Values estimated by a neural network for materials that may not exist (not calculations).

| formula | method | remark | φ$_{Bn}$ [eV] |
|---|---|---|---|
| interface between Sc$_{5}$Sn$_{3}$ and ZnO (000$\bar{1}$) | ML-r2SCAN with HSE06 band edges | this method failed a lab check | -0.03 |